Formula  Symmetry  System  Functional  Remark  Result
P-3m1 PtSe2(0001) on Ia-3 Lu2O3(110)  -  -  ML-r²SCAN+rVV10  this method failed a lab check  separation work 0.51 J/m2
RuZn2Ga  P21/m  (011)-oriented surface  ML-r²SCAN  -  work function 4.34 eV
YAs on a CdS (10-10) substrate  -  -  ML-r²SCAN  -  specific interface energy γ_i -0.61 J/m2
Ag2MgGeTe4  I-42m  temperature: 300  ML-r²SCAN  -  κ_L (avg., isotopically pure, 300 K, r2SCAN-BTE) 1.14 W m-1 K-1
CaSiAl  Pnma  (101)-oriented surface  an ML model of the study of adsorption in HSE06 (starting from r²SCAN's structures)  -  CH3 adsorption energy (HSE06) 0.12 eV
Mg6Ni9Sn2Sb4Au3  Pmmn  -  ML-r²SCAN+rVV10  -  compression modulus 115 GPa
Sn8S21  P1  (1-10) surface  ML-r²SCAN  -  surface energy per unit area 0.13 J/m2
BiIn2GaS6  P21/m  V on Ga's site  ML-HSE06  further charges may be stable  acceptor level (0/-1) above E_v 2.29 eV
Sc6CoCu5  Cmmm  -  ML-r²SCAN  -  estimated energy gap 0.00 eV
MnInAs4Se4  Pnna  point defect Ge_As  ML-DD-RSH-CAM  further charges may be stable  acceptor level (0/-1) above E_v 0.51 eV
In (101) in contact with corundum-structured Al2O3 (0001)  -  -  ML-r²SCAN+rVV10 with HSE06 band edges  -  n-type barrier height 4.85 eV
Cr3PdN  Pm-3m  -  ML-r²SCAN  -  average linear thermal expansion coefficient at room temperature 9.4 ppm/K
TmTl (111) [Pm-3m]/Sr3Ti2O7 (001) [I4/mmm] interface  -  -  ML-r²SCAN+rVV10  this method failed a lab check  separation work 1.93 J/m2
InP  F-43m  (110)-oriented surface  ML-r²SCAN  -  surface energy per unit area 0.70 J/m2
MgAu2  P6/mmm  pair of Au_Mg and Mg_Au antisite defects, charge: 0  ML-r²SCAN  -  site-exchange energy for two neighboring atoms 1.18 eV
C6H4CuN6O2  P21/m  -  ML-r²SCAN+rVV10  -  compression modulus 22.2 GPa